{"compound": "Ge impurity in Ni at T = 800 K", "method": "ML-DFT (r2SCAN)", "free energy of segregation to grain boundaries [eV]": -0.36}
{"compound": "Be impurity in W at T = 400 K", "method": "ML-DFT (r2SCAN)", "free energy of segregation to grain boundaries [eV]": -1.83}
{"compound": "Y impurity in Pd at T = 550 K", "method": "ML-DFT (r2SCAN)", "free energy of segregation to grain boundaries [eV]": -0.45}
{"compound": "B impurity in Ni at T = 550 K", "method": "ML-DFT (r2SCAN)", "free energy of segregation to grain boundaries [eV]": -1.63}
{"compound": "As impurity in Rh at T = 850 K", "method": "ML-DFT (r2SCAN)", "free energy of segregation to grain boundaries [eV]": -0.84}
{"compound": "B dissolved in Co (hcp) at 850 K", "method": "ML-DFT (r2SCAN)", "free energy of segregation to grain boundaries [eV]": -1.27}
{"compound": "Ga in Cu at 500 K", "method": "ML-DFT (r2SCAN)", "free energy of segregation to grain boundaries [eV]": -0.23}
{"compound": "P impurity in Al at T = 750 K", "method": "ML-DFT (r2SCAN)", "free energy of segregation to grain boundaries [eV]": -0.57}
{"compound": "Rh impurity in Cu at T = 900 K", "method": "ML-DFT (r2SCAN)", "free energy of segregation to grain boundaries [eV]": -0.13}
{"compound": "Br impurity in Ni at T = 550 K", "method": "ML-DFT (r2SCAN)", "free energy of segregation to grain boundaries [eV]": -1.27}
{"compound": "B impurity in Ir at T = 400 K", "method": "ML-DFT (r2SCAN)", "free energy of segregation to grain boundaries [eV]": -1.69}
{"compound": "Ba impurity in Al at T = 500 K", "method": "ML-DFT (r2SCAN)", "free energy of segregation to grain boundaries [eV]": -2.25}